# Properties predicted by machine learning for possibly hypothetical materials

Crystal & Method & Remark & Result \\
\hline
junction between LaAl0.75Sc0.25O3 and La0.5Bi0.5Sc0.5Lu0.5O3, strained to SrZrO3 (001) & an ML model of a dielectric-dependent hybrid + SOC & this method failed a lab check & E_v(LaAl0.75Sc0.25O3) - E_v(La0.5Bi0.5Sc0.5Lu0.5O3) -0.6 eV \\
junction between KNb0.75Sb0.25O3 and Na0.5Ag0.5NbO3, strained to BaHf0.25Ti0.75O3 (001) & an ML model of a dielectric-dependent hybrid + SOC & this method failed a lab check & E_v(KNb0.75Sb0.25O3) - E_v(Na0.5Ag0.5NbO3) -0.7 eV \\
Na0.5Ag0.5TaO3/SrSnO3 on LSAT(001) & an ML model of a dielectric-dependent hybrid + SOC & this method failed a lab check & E_v(Na0.5Ag0.5TaO3) - E_v(SrSnO3) 1.3 eV \\
junction between β-AlIn0.25Ga0.75O3 and β-Al1.25In0.25Ga0.5O3, strained to β-Ga2O3 (001) & an ML model of a dielectric-dependent hybrid + SOC & this method failed a lab check & E_v(β-AlIn0.25Ga0.75O3) - E_v(β-Al1.25In0.25Ga0.5O3) 0.1 eV \\
junction between β-(Al0.625Ga0.375)2O3 and β-Al1.25In0.5Ga0.25O3, strained to β-Ga2O3 (001) & an ML model of a dielectric-dependent hybrid + SOC & this method failed a lab check & E_v(β-Al1.25Ga0.75O3) - E_v(β-Al1.25In0.5Ga0.25O3) -0.1 eV \\
junction between β-Al0.25In0.5Ga1.25O3 and β-(In0.125Ga0.875)2O3, strained to β-AlIn0.25Ga0.75O3 (001) & an ML model of a dielectric-dependent hybrid + SOC & this method failed a lab check & E_v(β-Al0.25In0.5Ga1.25O3) - E_v(β-In0.25Ga1.75O3) 0.2 eV \\
junction between PbSn0.5Ti0.5O3 and LaAl0.25Sc0.75O3, strained to SrTiO3 (001) & an ML model of a dielectric-dependent hybrid + SOC & this method failed a lab check & E_v(PbSn0.5Ti0.5O3) - E_v(LaAl0.25Sc0.75O3) 0.8 eV \\
junction between NaTaO3 and KTa0.25Nb0.75O3, strained to K0.5Ag0.5NbO3 (001) & an ML model of a dielectric-dependent hybrid + SOC & this method failed a lab check & E_v(NaTaO3) - E_v(KTa0.25Nb0.75O3) -0.1 eV \\
junction between LaGa0.75Sc0.25O3 and BiGaO3, strained to KTaO3 (001) & an ML model of a dielectric-dependent hybrid + SOC & this method failed a lab check & E_v(LaGa0.75Sc0.25O3) - E_v(BiGaO3) -1.0 eV \\
junction between β-Al1.25In0.25Ga0.5O3 and β-Al1.25In0.5Ga0.25O3, strained to β-Al1.25Ga0.75O3 (010) & an ML model of a dielectric-dependent hybrid + SOC & this method failed a lab check & E_v(β-Al1.25In0.25Ga0.5O3) - E_v(β-Al1.25In0.5Ga0.25O3) 0.0 eV \\
junction between NaTa0.5Sb0.5O3 and CaSnO3, strained to SrTiO3 (001) & an ML model of a dielectric-dependent hybrid + SOC & this method failed a lab check & E_v(NaTa0.5Sb0.5O3) - E_v(CaSnO3) 0.1 eV \\
junction between KTaO3 and Sr0.5Pb0.5Hf0.5Ti0.5O3, strained to SrTiO3 (001) & an ML model of a dielectric-dependent hybrid + SOC & this method failed a lab check & E_v(KTaO3) - E_v(Sr0.5Pb0.5Hf0.5Ti0.5O3) -1.3 eV \\
junction between SrSn0.75Ti0.25O3 and Ba0.5Sr0.5TiO3, strained to KNbO3 (001) & an ML model of a dielectric-dependent hybrid + SOC & this method failed a lab check & E_v(SrSn0.75Ti0.25O3) - E_v(Ba0.5Sr0.5TiO3) -0.8 eV \\
β-Al1.25In0.5Ga0.25O3/β-Ga2O3 on β-Al0.25Ga1.75O3(010) & an ML model of a dielectric-dependent hybrid + SOC & this method failed a lab check & E_v(β-Al1.25In0.5Ga0.25O3) - E_v(β-Ga2O3) -0.1 eV \\
junction between β-(Al0.25Ga0.75)2O3 and β-AlIn0.5Ga0.5O3, strained to β-Al0.25Ga1.75O3 (−201) & an ML model of a dielectric-dependent hybrid + SOC & this method failed a lab check & E_v(β-Al0.5Ga1.5O3) - E_v(β-AlIn0.5Ga0.5O3) -0.3 eV \\
junction between SrHfO3 and LaScO3, strained to GdScO3 (001) & an ML model of a dielectric-dependent hybrid + SOC & this method failed a lab check & E_v(SrHfO3) - E_v(LaScO3) -0.5 eV \\